the PtSn(10-10) [P6_3/mmc]/SrO(100) [Fm-3m] interface was studied in ML-r2SCAN+rVV10 with HSE06 band edges (remark: this method failed a lab check), where its Schottky barrier to the conduction band equals 2.01 eV. P63/mmc V2AlC(0001) on Fm-3m MgO(100), fit 2 was studied in ML-r2SCAN+rVV10 with HSE06 band edges (remark: this method failed a lab check), where its Schottky barrier to the conduction band equals 2.62 eV. Within ML-r2SCAN+rVV10 with HSE06 band edges, the Co2FeSi(110) [Fm-3m]/CoAl2O4(110) [Fd-3m] interface, fit 2 (remark: this method failed a lab check) is found to have a Schottky barrier to the conduction band of 2.84 eV. Within ML-r2SCAN+rVV10 with HSE06 band edges, the TaIr3(100) [Pm-3m]/MgGeP2(110) [I-42d] interface (remark: this method failed a lab check) is found to have a Schottky barrier to the conduction band of 0.89 eV. the SrGa4(112) [I4/mmm]/FeS2(100) [Pa-3] interface was studied in ML-r2SCAN+rVV10 with HSE06 band edges (remark: this method failed a lab check), where its Schottky barrier to the conduction band equals 0.43 eV. Within ML-r2SCAN+rVV10 with HSE06 band edges, the Fe(100) [Im-3m]/BaAu2P4(001) [Fddd] interface (remark: this method failed a lab check) is found to have a Schottky barrier to the conduction band of 0.42 eV. Within ML-r2SCAN+rVV10 with HSE06 band edges, the Au(111) [Fm-3m]/In2Si2O7(110) [C2/m] interface (remark: this method failed a lab check) is found to have a Schottky barrier to the conduction band of 1.51 eV. the HoHg(110) [Pm-3m]/Bi2Se3O10(110) [C2/c] interface, fit 2 was studied in ML-r2SCAN+rVV10 with HSE06 band edges (remark: this method failed a lab check; 4f levels left out), where its Schottky barrier to the conduction band equals 0.93 eV. Within ML-r2SCAN+rVV10 with HSE06 band edges, Pm-3m FeCo(110) on P4/nmm NaMgAs(101), fit 3 (remark: this method failed a lab check) is found to have a Schottky barrier to the conduction band of 0.56 eV. Within ML-r2SCAN+rVV10 with HSE06 band edges, the Co(0001) [P6_3/mmc]/CuGaTe2(110) [I-42d] interface (remark: this method failed a lab check) is found to have a Schottky barrier to the conduction band of 0.51 eV. Within ML-r2SCAN+rVV10 with HSE06 band edges, the TaSi2(10-10) [P6_422]/Pb3O4(100) [Pbam] interface (remark: this method failed a lab check) is found to have a Schottky barrier to the conduction band of 0.01 eV. Fm-3m Ag(100) on Pbam Pb3O4(100) was studied in ML-r2SCAN+rVV10 with HSE06 band edges (remark: this method failed a lab check), where its Schottky barrier to the conduction band equals 0.08 eV. the TiAl3(001) [I4/mmm]/LaLuO3(100) [Pnma] interface was studied in ML-r2SCAN+rVV10 with HSE06 band edges (remark: this method failed a lab check), where its Schottky barrier to the conduction band equals 2.23 eV. the PtGe(101) [Pnma]/Li2CeN2(0001) [P-3m1] interface was studied in ML-r2SCAN+rVV10 with HSE06 band edges (remark: this method failed a lab check), where its Schottky barrier to the conduction band equals 1.20 eV. P4/nmm TaMoN(001) on P42/mbc PdSe(100) was studied in ML-r2SCAN+rVV10 with HSE06 band edges (remark: this method failed a lab check), where its Schottky barrier to the conduction band equals 0.27 eV. Within ML-r2SCAN+rVV10 with HSE06 band edges, the WSi2(101) [I4/mmm]/AgYTe2(001) [P-42_1m] interface (remark: this method failed a lab check) is found to have a Schottky barrier to the conduction band of 0.51 eV. P42/mnm RuO2(100) on Fd-3m ZnFe2O4(110) was studied in ML-r2SCAN+rVV10 with HSE06 band edges (remark: this method failed a lab check), where its Schottky barrier to the conduction band equals 1.49 eV. the HfN(100) [Fm-3m]/CaHI(001) [P4/nmm] interface was studied in ML-r2SCAN+rVV10 with HSE06 band edges (remark: this method failed a lab check), where its Schottky barrier to the conduction band equals 0.09 eV. Within ML-r2SCAN+rVV10 with HSE06 band edges, the Ti3Se4(10-10) [P6_3/m]/BaMg2P2(0001) [P-3m1] interface (remark: this method failed a lab check) is found to have a Schottky barrier to the conduction band of 0.35 eV. Within ML-r2SCAN+rVV10 with HSE06 band edges, the Mo(110) [Im-3m]/CdO(100) [Fm-3m] interface, fit 2 (remark: this method failed a lab check) is found to have a Schottky barrier to the conduction band of -1.07 eV. Within ML-r2SCAN+rVV10 with HSE06 band edges, the RuB2(110) [Pmmn]/GeTe(100) [Fm-3m] interface (remark: this method failed a lab check) is found to have a Schottky barrier to the conduction band of 0.39 eV. Within ML-r2SCAN+rVV10 with HSE06 band edges, Im-3m Li(111) on Cmc21 Si2N2O(010) (remark: this method failed a lab check) is found to have a Schottky barrier to the conduction band of 2.92 eV. Within ML-r2SCAN+rVV10 with HSE06 band edges, the Cu(111) [Fm-3m]/SiS2(110) [Ibam] interface (remark: this method failed a lab check) is found to have a Schottky barrier to the conduction band of 0.91 eV. Within ML-r2SCAN+rVV10 with HSE06 band edges, the Au(111) [Fm-3m]/LaBO3(101) [Pnma] interface, fit 3 (remark: this method failed a lab check) is found to have a Schottky barrier to the conduction band of 4.30 eV. Within ML-r2SCAN+rVV10 with HSE06 band edges, P63/mmc Nb2AlC(0001) on Pbca ZnSb(010) (remark: this method failed a lab check) is found to have a Schottky barrier to the conduction band of 0.53 eV. the Ca(100) [Fm-3m]/Cu2CdSnTe4(001) [I-42m] interface was studied in ML-r2SCAN+rVV10 with HSE06 band edges (remark: this method failed a lab check), where its Schottky barrier to the conduction band equals 0.14 eV. the FeNi3(100) [Pm-3m]/ScVO4(101) [I4_1/amd] interface was studied in ML-r2SCAN+rVV10 with HSE06 band edges (remark: this method failed a lab check), where its Schottky barrier to the conduction band equals 0.41 eV. the Pd4S(100) [P-42_1c]/La2TiO5(001) [Pnma] interface was studied in ML-r2SCAN+rVV10 with HSE06 band edges (remark: this method failed a lab check), where its Schottky barrier to the conduction band equals 2.24 eV. the HoTl(111) [Pm-3m]/HfZrO4(001) [P-1] [baddeleyite (001)] interface, fit 2 was studied in ML-r2SCAN+rVV10 with HSE06 band edges (remark: this method failed a lab check; 4f levels left out), where its Schottky barrier to the conduction band equals 0.71 eV. the Cu2GeTe3(010) [Imm2]/BaTiO3(100) [P4mm] interface was studied in ML-r2SCAN+rVV10 with HSE06 band edges (remark: this method failed a lab check), where its Schottky barrier to the conduction band equals 0.66 eV. I41md TaAs(001) on Cmc21 In4CO4(010) was studied in ML-r2SCAN+rVV10 with HSE06 band edges (remark: this method failed a lab check), where its Schottky barrier to the conduction band equals -0.11 eV. Within ML-r2SCAN+rVV10 with HSE06 band edges, the CuAl2(211) [I4/mcm]/KTbS2(10-14) [R-3m] interface, fit 2 (remark: this method failed a lab check; 4f levels left out) is found to have a Schottky barrier to the conduction band of 0.70 eV.